interface of InAs1−xPx (x = 0.75) with InxGa1−xP (x = 0.375) on a (001) GaAs substrate / ML-HSE06 + spin-orbit coupling (remark: this method failed a lab check) / electron barrier from the first layer into the second: 0.49 eV
MnPbSi2S6 in C2/c / ML-DFT (r2SCAN) / hole mass: 2.45 m_e